## tetragonal B₂BaCaPt(103) surface in P4/nmm
ML-DFT (r2SCAN) results
E_surf: 0.62 J/m2

## TaC(100)/tetragonal GeO₂(100) Schottky contact
ML-r2SCAN+rVV10 with HSE06 band edges results
remark: this method failed a lab check
n-type barrier height: -0.09 eV